formula, space group, case, theory, remark, result
LaScO₃/Y₀.₅La₀.₅LuO₃ heterostructure grown on KTaO₃(001), -, -, an ML model of a dielectric-dependent hybrid + spin-orbit coupling, this method failed a lab check, conduction band offset ΔE_c (positive if lower in LaScO₃) 0.7 eV
Sc₂CI₂, "P3̄m1, #164", -, ML-r2SCAN+rVV10, -, rigidity modulus 26 GPa
YNaO₂, "P6₃/mmc, #194", evaluated at temperature T = 300 K, ML-r2SCAN meta-GGA, -, κ_lat without phonon-isotope scattering 9 W/mK
(0001)-oriented ZrHg₂ surface, "P6₂22, #180", -, ML-r2SCAN meta-GGA, -, E_vac − E_F 3.9 eV
Hf₃SnO₈, "P2, #3", "bromine substitutional on oxygen, at the chemical potential limit most favorable to the defect", ML-r2SCAN with HSE06 band edges, further charges may be stable, formation energy (E_F = E_g/2) 2.3 eV
Si/CdS heterostructure grown on Si(001), -, -, ML-HSE06 + spin-orbit coupling, this method failed a lab check, conduction band offset ΔE_c (positive if lower in Si) -0.3 eV
"La₃Au/a-ZrO₂ gate stack, interfacial oxygen 4.5 nm⁻²", -, -, ML-r2SCAN meta-GGA, a learned potential made the glass; this method failed a lab check, metal gate effective work function 3.5 eV
C4H12BPbO12Sr, P1, -, ML-r2SCAN+rVV10, -, valence-band hole effective mass 7 m_e